These calculated values have been blurred a little, so none is exact

HfO2 [Pca21], La on Hf's site next to Y on Hf's site | approximate HSE06 (remark: the host may rearrange around La_Hf–Y_Hf(+2); the host may rearrange around La_Hf–Y_Hf(+1)) | (+2/+1) CTL above the VBM: 0.25 eV
diamond-cubic Ge [Fd-3m], As on Ge's site next to Sb on Ge's site | approximate HSE06 | pair binding energy (> 0 is attractive) for neutral defects: 0.35 eV
alpha-Al2O3, carbon-for-oxygen substitution neighboring a nitrogen-for-oxygen substitution | approximate HSE06 | pair binding energy (> 0 is attractive) for (C_O–N_O)^{-3} from C_O^{-2} + N_O^{-1}: -0.38 eV
4H-SiC, arsenic-for-silicon substitution neighboring a carbon-site vacancy | approximate HSE06 | pair binding energy (> 0 is attractive) for neutral defects: 2.24 eV
ZrHfO4 [#7], carbon-for-oxygen substitution neighboring an yttrium-for-zirconium substitution, an ordered alloy | approximate HSE06 (remark: C_O–Y_Zr(+5) has rearranged away from the named sites; C_O–Y_Zr(+5) may not be converged; the host may rearrange around C_O(+6); C_O(+6) may not be converged) | pair binding energy (> 0 is attractive) for (C_O–Y_Zr)^{+5} from C_O^{+6} + Y_Zr^{-1}: 0.88 eV
alpha-quartz SiO2 [P3221], B on Si's site next to C on O's site | approximate HSE06 | (0/-1) CTL above the VBM: 5.71 eV
ZrO2 [#14], interstitial magnesium diffusion, monoclinic, q=+2 | approximate r²SCAN | energy barrier for three-dimensional migration: 2.19 eV
α-GaN, iron-for-gallium substitution neighboring a fluorine interstitial defect | approximate HSE06 (remark: Fe_Ga–F_i can rearrange into a lower defect; F_i can rearrange into a lower defect) | pair binding energy (> 0 is attractive) for (Fe_Ga–F_i)^{-1} from Fe_Ga^{0} + F_i^{-1}: 0.26 eV
Si [#227], interstitial oxygen diffusion, diamond-cubic, q=0 | approximate r²SCAN (remark: At the highest saddle the closed shell isn't the lowest electronic state) | energy barrier for three-dimensional migration: 2.66 eV
wurtzite AlN, calcium-for-aluminum substitution neighboring a germanium-for-aluminum substitution | approximate HSE06 | pair binding energy (> 0 is attractive) for (Ca_Al–Ge_Al)^{0} from Ca_Al^{-1} + Ge_Al^{+1}: 0.26 eV
monoclinic Ga2O3, magnesium-for-gallium substitution neighboring a magnesium-for-gallium substitution | approximate HSE06 | pair binding energy (> 0 is attractive) for (Mg_Ga–Mg_Ga)^{0} from Mg_Ga^{0} + Mg_Ga^{0}: 0.34 eV
c-In2O3, nitrogen-for-oxygen substitution neighboring a silicon-for-indium substitution | approximate HSE06 | pair binding energy (> 0 is attractive) for Fermi energy at mid-gap: 0.81 eV
ZB GaAs, silicon-for-arsenic substitution neighboring an arsenic-site vacancy | approximate HSE06 (remark: v_As can rearrange into a lower defect) | pair binding energy (> 0 is attractive) for (Si_As–V_As)^{0} from Si_As^{-1} + V_As^{+1}: 0.61 eV
hexagonal La2O3 [P-3m1], Sr on La's site next to a vacancy of O | approximate HSE06 | pair binding energy (> 0 is attractive) for Fermi energy at mid-gap: 0.27 eV